Estimated by a model fitted to DFT

surrogate DFT-HSE06 gives the (Cl_i + Mg_Zr) complex in baddeleyite (O2Zr) (remark: shallow levels aren't counted) a double acceptor level (-2/-1) above Ev of 2.93 eV.
ML-DFT-HSE06 predicts that the (S_N + Mo_Si) complex in sinoite (N2OSi2) (remark: shallow levels aren't counted) has a double donor level (+1/+2) above Ev of 1.31 eV.
estimated DFT-HSE06 predicts that the (Se_O + Sc_Si) complex in quartz (O2Si) [P3_221, #154] (remark: shallow levels aren't counted) has an acceptor level (-1/0) above Ev of 3.38 eV.
ML-estimated DFT-HSE06 gives the (Li_i + Nb_Ga) complex in monoclinic Ga2O3 (remark: shallow levels aren't counted) a triple donor level (+2/+3) above Ev of 2.46 eV.
surrogate DFT-HSE06 predicts that the (Cl_i + O_Ge) complex in rutile GeO2 [P4_2/mnm, #136] (remark: shallow levels aren't counted) has a double acceptor level (-2/-1) above Ev of 3.6 eV.
ML-estimated DFT-HSE06 gives Zr on Sc's site next to interstitial Mn in cubic Sc2O3 [Ia-3] (remark: shallow levels aren't counted) a double acceptor level (-2/-1) above Ev of 5.47 eV.
ML-DFT-HSE06 gives the (Ag_Si + Ag_Si) complex in Si-I (remark: shallow levels aren't counted) a double acceptor level (-2/-1) above Ev of 1.05 eV.
ML-estimated DFT-HSE06 gives the (Sn_Mo + Al_Mo) complex in 2H-MoS2 (remark: shallow levels aren't counted) a triple acceptor level (-3/-2) above Ev of 0.88 eV.
ML-DFT-HSE06 gives the (C_i + Be_Mg) complex in periclase (MgO) (remark: shallow levels aren't counted) an acceptor level (-1/0) above Ev of 4.9 eV.
ML-estimated DFT-HSE06 gives the (F_i + Hf_O) complex in ordered Hf0.5Zr0.5O2 [Pc, #7] (ordered alloy) (remark: shallow levels aren't counted) a transition level (+3/+5) above Ev of 2.5 eV.
estimated DFT-HSE06 gives Be on Ga's site next to interstitial F in zinc-blende GaP [F-43m] (remark: shallow levels aren't counted) a transition level (-2/0) above Ev of 1.08 eV.
surrogate DFT-HSE06 gives the (V_As + Ta_Al) complex in zinc-blende AlAs [F-43m, #216] (remark: shallow levels aren't counted) a donor level (0/+1) above Ev of 1.26 eV.